Machine-learning estimates for real and hypothetical materials (not first-principles results)

Calculations on monoclinic In₄AlN₅ (indium aluminum nitride) in #8 with ML-DFT-r2SCAN yield an estimated band gap volume deformation potential of -3.4 eV. With ML-DFT-r2SCAN, we obtain for Ga4TeSe7 in Pmn21 an estimated band gap volume deformation potential of 0.4 eV. Calculations on tetragonal C₈H₂₄BaGe₄N₂S₁₀ in #82 with ML-r2SCAN+rVV10 yield an estimated band gap volume deformation potential of -0.5 eV. With ML-r2SCAN+rVV10, we obtain for MnYIn2Se4 in P2/m an estimated band gap volume deformation potential of 4.2 eV. Calculations on rhombohedral ZnCoSn₂O₆ (zinc cobalt tin oxide) in #146 with ML-r2SCAN+U yield an estimated band gap volume deformation potential of -1.4 eV. With ML-DFT-r2SCAN, we obtain for takedaite (B₂Ca₃O₆) an estimated band gap volume deformation potential of -6.9 eV. With ML-r2SCAN+rVV10, we obtain for C12H10ClNO in P-1 an estimated band gap volume deformation potential of 1.2 eV. With ML-DFT-r2SCAN, we obtain for rhombohedral CaHo₂PdO₆ (calcium holmium palladium oxide) in #146 (remark: 4f levels left out) an estimated band gap volume deformation potential of -2.5 eV. With ML-DFT-r2SCAN, we obtain for K2PdO4 in Pnma an estimated band gap volume deformation potential of 0.3 eV. With ML-DFT-r2SCAN, we obtain for tetragonal Bi₁₀Br₃Cl₂O₂₀Sc₅ in #123 an estimated band gap volume deformation potential of 1.1 eV. With ML-r2SCAN+rVV10, we obtain for orthorhombic CCoFN₂ in #63 an estimated band gap volume deformation potential of 1.0 eV. With ML-DFT-r2SCAN, we obtain for monoclinic Bi₃Mg₂O₁₂Sb in #5 an estimated band gap volume deformation potential of -4.0 eV. With ML-DFT-r2SCAN, we obtain for monoclinic Ca₂O₈Te₃ in #15 an estimated band gap volume deformation potential of 2.0 eV. Calculations on tetragonal AgCuIn₂Te₄ (silver copper indium telluride) in #82 with ML-r2SCAN+rVV10 yield an estimated band gap volume deformation potential of -3.1 eV. Calculations on trigonal Mn₇FeH₈C₈O₃₂ in #147 with ML-r2SCAN+U yield an estimated band gap volume deformation potential of 3.4 eV. Calculations on orthorhombic GaSnF₅ (gallium tin fluoride) in #71 with ML-DFT-r2SCAN yield an estimated band gap volume deformation potential of 4.1 eV. Calculations on NaBO2 in P21/c with ML-DFT-r2SCAN yield an estimated band gap volume deformation potential of -5.7 eV. With ML-r2SCAN+rVV10, we obtain for monoclinic C₈H₁₀ZnCl₂As₄ in #7 an estimated band gap volume deformation potential of 1.2 eV. With ML-r2SCAN+rVV10, we obtain for monoclinic S₄Sb₂Zn in #12 an estimated band gap volume deformation potential of 2.5 eV. With ML-r2SCAN+rVV10, we obtain for tetragonal HgMg₄Se₅SnTe in #129 an estimated band gap volume deformation potential of 2.6 eV. With ML-r2SCAN+rVV10, we obtain for monoclinic Ba₄Ga₂O₇ (barium gallium oxide) in #14 an estimated band gap volume deformation potential of -4.8 eV. Calculations on monoclinic Al₆BBiGa₂O₁₇Sn in #15 with ML-DFT-r2SCAN yield an estimated band gap volume deformation potential of -3.9 eV. Calculations on tetragonal Sr₂GaVO₆ (strontium gallium vanadium oxide) in #87 with ML-r2SCAN+U yield an estimated band gap volume deformation potential of -1.9 eV. Calculations on cubic Na₂Te (sodium telluride) in #225 with ML-r2SCAN+rVV10 yield an estimated band gap volume deformation potential of -2.9 eV.